Approximate values from a learned model

An O interstitial in Sc₃BiO₆ in #26 was studied in ML-r2SCAN with HSE06 band edges (remark: further charges may be stable), where its trap level Et − Ev (+/0) equals 0.56 eV.

Within ML-DFT-HSE06, Tm on In's site in InAl3As4 in P-43m (remark: further charges may be stable; 4f levels left out) is found to have a trap level Et − Ev (+/0) of 0.01 eV.

Within ML-DFT-HSE06, an Al substitutional on Zn in zinc difluoride in #136 (remark: further charges may be stable) is found to have a trap level Et − Ev (+/0) of 6.04 eV.

Within ML-DFT-HSE06, Cr on Cu's site in BaCuScTe2Se in Cmcm (remark: further charges may be stable) is found to have a trap level Et − Ev (+/0) of 0.38 eV.

A Ge substitutional on As in cadmium orthoarsenate in #14 was studied in ML-DFT-HSE06 (remark: further charges may be stable), where its trap level Et − Ev (+/0) equals 0.52 eV.

A Si substitutional on Ga in copper(I) gallium oxide in #166 was studied in ML-DFT-HSE06 (remark: further charges may be stable), where its trap level Et − Ev (+/0) equals 2.41 eV.

Within ML-r2SCAN with HSE06 band edges, a Cl substitutional on O in IrBe₃₅O₃₆ in #1 (remark: further charges may be stable) is found to have a trap level Et − Ev (+/0) of 2.49 eV.

Within ML-r2SCAN+rVV10 with HSE06 band edges, I on Te's site in Ba2Na2Ge2Te7 in P-3m1 (remark: further charges may be stable) is found to have a trap level Et − Ev (+/0) of 0.86 eV.